Estimates, from a fitted model

Columns: ML-estimated heat of formation [eV/atom]; ML-estimated heat conductivity [W/(cm K)]; ML-estimated bulk modulus B [gigapascals]; ML-estimated coefficient of linear thermal expansion [10⁻⁶ K⁻¹]
CuAsO₄.₄S₁.₁H₄: -0.92, 0.0153, 33.6, 17.1
LiBrO₃: -0.74, 0.0143, 30.4, 43.2
Ti₁₇P₄: -0.67, 0.064, 136, 10.0
LiH₂AsO₃ (P2₁/c): -1.45, 0.0153, 24.0, 27.0
Mg2P: -0.59, 0.120, 55, 15.7
Tm₆ZnCO₁₂: -3.43, 0.0221, 148, 9.0
PtI₂: -0.16, 0.0254, 21.7, 22.5
CuBi2: 0.05, 0.202, 53, 18.1